Estimated by a model fitted to DFT

compound & space group & case & theory & remark & result \\
\hline
GaN & - & vacancy-mediated Ta_Ga (V_Ga partner) in the -3 charge state, wurtzite & estimated HSE06 & - & migration barrier 2.6 eV \\
diamond cubic Si & Fd-3m & Be on Si's site next to interstitial Na & surrogate HSE06 & - & binding energy when E_F lies at the valence band's top 0.95 eV \\
low quartz (SiO2) & - & Ga on O's site next to Ge on Si's site & surrogate HSE06 & shallow levels aren't counted & ε(+2/+1) measured down from the conduction band edge 5.71 eV \\
4H-SiC & P63mc & interstitial Cr next to interstitial H & ML-predicted HSE06 & - & pair binding energy (Cr_i(+1) + H_i(-1) → Cr_i–H_i(0)) 1.54 eV \\